Approximate values from a learned model for materials that may not exist.

compound	symmetry	method	CBM effective mass [m₀]
C10H12Br10S8	P-1	ML-r2SCAN+rVV10	3.1
InAlTeO₆	P4₂nm	ML-r2SCAN+rVV10	0.31
Cs₇K₆RbHf₃F₂₆	P4mm	ML-r2SCAN meta-GGA	0.55
Mg₁₈GeSe₁₃S₆	C2	ML-r2SCAN+rVV10	0.63